Values estimated by a neural network for real and hypothetical materials.

film of LiF(100) [Fm-3m] on C(110) [Fd-3m]; ML-r2SCAN+rVV10 with HSE06 band edges; Ec(LiF) - Ec(C) 3.98 eV
Zn2HgMgS4 (I-42m), V_S defect, in the growth environment that most promotes this defect; ML-r2SCAN with HSE06 band edges (remark: further charges may be stable); defect formation energy of the 0 charge state for EF at the valence band edge 2.08 eV
ZnCu3Y2 (P63/mmc); ML-DFT (r2SCAN); reflectance (λ = 450 nm) 54.8 %
Co4Zn5SrSi2Ge (Cmmm); ML-DFT (r2SCAN); product of resistivity and mean free path 28.4 ×10⁻¹⁶ Ω m²